- Ba3Sr7InPb2O4 (P4/mmm): ML-r²SCAN+rVV10 K0 47.0 GPa
- TbIn2Ag3BPt2 (P-6m2), Pt–B antisite pair, charge: 0: ML-r2SCAN close anti-site pair energy 1.11 eV
- amorphous SiO2/HfO2 stack with an oxide layer whose cations are 75% indium and 25% technetium: ML-r2SCAN (remark: a learned potential made the glass; this method failed a lab check; the HfO2 is largely crystalline) change in threshold voltage -0.157 V
- Bi2Sc4O9 (P1): ML-G0W0 with spin-orbit coupling estimated energy gap 3.97 eV
- RbTl7In4Bi4S16 (P21): ML-r2SCAN electron effective mass m* 0.50 m0
- amorphous AlCaOx (Al:Ca = 64:36): ML-r2SCAN (remark: a learned potential made the glass) static relative permittivity 9.8
- TaGaSi (P4/nmm): ML-r2SCAN estimated energy gap 0.00 eV
- junction between InP0.875As0.125 and In0.5Al0.125Ga0.375As (substrate: GaAs0.6875Sb0.3125(001)): ML-HSE06 + spin-orbit coupling (remark: this method failed a lab check) CBM of In0.5Al0.125Ga0.375As relative to InAs0.125P0.875 -0.09 eV
- Mg8Mn7HgTe14S2 (P2/m), at 300 K: ML-r²SCAN+rVV10 kL (no isotope scattering) 1.14 W/m·K
- film of RuGa on ZnSe(001): ML-r2SCAN specific interfacial energy 0.86 J m-2
- Pd(111) on a triclinic HfZrO4(101) [baddeleyite (-101)] substrate: ML-r²SCAN+rVV10 (remark: this method failed a lab check) work of separation 1.48 J m-2
- amorphous W–P–Te–Se (7 at.% W, 43 at.% P, 3 at.% Te and 47 at.% Se): ML-r²SCAN with HSE06's shift (remark: a learned potential made the glass; this method failed a lab check) estimated E_Tauc 1.36 eV
- Zr2VS10 (P21212): ML-HSE06 estimated energy gap 1.56 eV
- RbSbO3 (C2/m): ML-r2SCAN effective mass of a hole (m*h) 7.7 m0
- SrHf(PO4)2 (C2/m), Sr–Hf antisite pair, charge: 0: ML-r2SCAN close anti-site pair energy 3.43 eV
- junction between In0.4375Al0.3125Ga0.25P and Ga0.1875Al0.8125Sb (substrate: GaSb(001)): ML-HSE06 + spin-orbit coupling (remark: this method failed a lab check) CBM of Al0.8125Ga0.1875Sb relative to In0.4375Al0.3125Ga0.25P 0.77 eV
- Hf4TiC4N (C2/m), (401) surface: ML-r2SCAN E_vac − EF 3.48 eV
- amorphous Si15Sb16S69: ML-HSE06 (remark: a learned potential made the glass) estimated electronic band gap ignoring tail states 2.77 eV
- amorphous Ga–Sb (57 at.% Ga and 43 at.% Sb): an ML model of a learned potential ρ 5.26 g cm⁻³
- Hg2Bi2Se5 (Pnma): ML-r²SCAN+rVV10 K0 31.3 GPa
- HfTi2Ge3F18 (P-1): ML-HSE06 estimated energy gap 4.75 eV
- C6H10S2 (P21/c): ML-HSE06 electronic part of the relative permittivity (εel) 2.93
- amorphous TaAlGeOx (Ta:Al:Ge = 44:29:27): an ML model of a learned potential ρ 5.01 g cm⁻³
- YTiO3F (C2/m): ML-DD-r²SCANH with spin-orbit coupling estimated energy gap 6.55 eV
- Ag6ZnGa2 (C2/m): ML-r2SCAN formation energy per atom 0.02 eV per atom
- TiFeRhAl (F-43m): ML-HSE06 electronic part of the relative permittivity (εel) 25.5
- GaSF (I-4m2): ML-r2SCAN r2SCAN high-frequency relative permittivity 3.88
- KNdS2(0001) on a BaSnO3(110) substrate, lattice match 2: ML-r²SCAN+rVV10 (remark: this method failed a lab check) work of separation 0.41 J m-2
- PbTiO3/K0.5Na0.5TaO3 on BiYO3(001): an ML model of a dielectric-dependent hybrid + spin-orbit coupling (remark: this method failed a lab check) CBM of K0.5Na0.5TaO3 relative to PbTiO3 0.35 eV
- ThMoC2(10-12) slab (P63/mmc): ML-r2SCAN surface energy 1.60 J m-2
- SrNi4O3 (C2/m): ML-r2SCAN estimated energy gap 0.00 eV
- Be2C (Fm-3m), N on C's site: ML-DD-RSH-CAM (remark: further charges may be stable) trap level Et − Ev (+1/0) 2.06 eV